Q: What does ML-r2SCAN+rVV10 with HSE06 band edges give for monolayer WSSe (Se side down) on Ir(100) (remark: this method failed a lab check)?
A: The electron barrier is 1.1 eV.

Q: What does ML-r2SCAN give for CoSc2VN4 [Cmcm]?
A: The bulk modulus is 206 GPa.

Task: estimate the ML-r2SCAN+rVV10 result for tetragonal TaO2 (110) on a tetragonal Ba2HfS4 (110) substrate (remark: this method failed a lab check).
Answer: work of separation 1.1 J/m²

Q: What does ML-r2SCAN with HSE06 band edges give for V5Si3 on top of ZnO (0001) (remark: this method failed a lab check)?
A: The electron barrier is -0.7 eV.

Q: What does ML-r2SCAN+rVV10 give for cubic KHgF3 (110) on a B2 TbMg (111) substrate (remark: this method failed a lab check)?
A: The work of separation is 4.9 J/m².

Task: estimate the ML-r2SCAN+rVV10 with HSE06 band edges result for substitutional Mo on the Mn site in MnO(AsO4) [No. 85] (at the chemical potential limit most favorable to the defect) (remark: further charges may be stable).
Answer: formation energy with Fermi level in mid gap 0.3 eV

Q: What does ML-HSE06 give for BaCe11Cu4S23 [I4/mcm]?
A: The predicted band gap is 0.0 eV.

Q: What does ML-HSE06 give for CaSrSi4O4N4 [No. 1]?
A: The electronic permittivity is 3.2.

Task: estimate the ML-r2SCAN with HSE06 band edges result for ScIn3 on O-terminated diamond(001) (remark: this method failed a lab check).
Answer: electron barrier 3.5 eV

Task: estimate the ML-r2SCAN result for TmV6Te4P [No. 12] (remark: without LO-TO splitting).
Answer: top optical phonon 369 cm⁻¹

Q: What does ML-r2SCAN+U give for Ag5Cu3Cr4O12 [No. 1]?
A: The electronic permittivity is 7.6.

Task: estimate the ML-r2SCAN+rVV10 result for a (110)-oriented surface of pyrite-type ZnS2.
Answer: ionization potential 5.5 eV

Q: What does ML-HSE06 give for substitutional Ga on the Sn site in La2Gd3Y21Sn2O43 [No. 13] (remark: further charges may be stable)?
A: The transition level above valence band (+1/0) is 0.8 eV.

Task: estimate the ML-HSE06 + spin-orbit coupling result for the InxAl1−xSb (x = 0.25)/In0.4375Al0.5625As0.5625Sb0.4375 heterojunction grown on GaSb(001) (remark: this method failed a lab check).
Answer: electron barrier from the first layer into the second -0.5 eV

Task: estimate the ML-HSE06 result for BaRa3Sr12O16 [No. 12].
Answer: electronic permittivity 3.4

Task: estimate the ML-r2SCAN+rVV10 with HSE06 band edges result for a tetragonal Ta5Si3 (101) contact to rhombohedral Al2O3 (0001) (remark: this method failed a lab check).
Answer: electron barrier 4.0 eV